We used a machine-learned model to estimate what the named method would give for every value below; these are not calculations or measurements. Some random noise has been added.

Next is Ir(001) bonded to YVO4(100) with 1.3e15 chlorine atoms per square centimetre in between (remark: not checked against measurements), where estimated DFT (r2SCAN) puts the work of separation (relaxed, with the impurity staying on whichever surface gives the lower energy) at 0.1 J/m².
[estimated hybrid DFT (HSE06)] The pairing energy (neutral pair from neutral constituents, positive if bound) for a Sr_Si-P_C pair in zincblende SiC is about 1.61 eV.
The solute segregation energy (energy with the dopant at its preferred interface site less that with it in the semiconductor) that estimated DFT (r2SCAN) assigns to an interface between YCu5 and Si(100) containing a single scandium interstitial (remark: an idealized interface) is about -2.6 eV.
Question: For substitutional germanium on the Si site at the interface that Si(110) forms with ScNi2Ga (remark: an idealized interface), what is the dopant segregation energy in estimated DFT (r2SCAN)? Answer: -0.3 eV.
Q: What is the estimated hybrid DFT (HSE06) interstitial binding energy (relative to the existing neutral cluster and a distant neutral interstitial, positive if bound) for the defect in diamond-cubic germanium made by adding cobalt at an interstitial site to a cluster of four Mg substituted next to a vacancy? A: 2.0 eV.
For the Ca(001)/ScB2(10-11) boundary decorated with 0.38 ML of hydrogen (remark: not checked against measurements), estimated DFT (r2SCAN) gives the relaxed separation work as 1.4 J/m².
Applied to the Ag–C complex (Agᵢ–C_F) in cubic calcium difluoride (CaF₂) (Fm3̄m, no. 225), estimated hybrid DFT (HSE06) gives the binding energy (positive if they attract) (between neutral defects) as 4.6 eV.
Turning to the 1NN complex of a single Se vacancy with lithium at a site normally held by W in 1L-WSe2 (remark: all defects neutral), the estimated hybrid DFT (HSE06) binding energy amounts to about 1.2 eV.
For reference, the estimated r²SCAN+rVV10 impurity-modified work of separation for an interface holding an amount of carbon equivalent to 1 ML between Al(001) and LiF(001) (remark: this method failed a lab check: a work of adhesion's change between two substrates) is about 0.4 J/m².
The value we adopt for the estimated hybrid DFT (HSE06) cumulative binding energy of a complex of one vacancy and three Be and one B on adjoining lattice sites in diamond-cubic germanium (#227) (remark: all defects neutral) is 2.2 eV.
With estimated DFT (r2SCAN), the work of separation for the RuAl(110)-on-Sr-terminated SrZrO3(101) interface carrying 1.3e15 hydrogen atoms per square centimetre (remark: not checked against measurements) is 0.8 J/m².
This section concerns the interface between TiAl(101) and TaB(111) containing hydrogen impurities at 1.2e15 cm⁻² (remark: not checked against measurements), whose interfacial work of separation in estimated DFT (r2SCAN) is 2.0 J/m².
The table lists the estimated r²SCAN+rVV10 work of separation (relaxed separated slabs minus the joined interface, per unit area, with the impurity on its preferred side) for Al3Sc(111) on TiSi(001) with 9.9 atoms of nitrogen per square nanometre where the two meet (remark: this method has passed no lab check, and failed one on pairs that react) as 1.68 J/m².
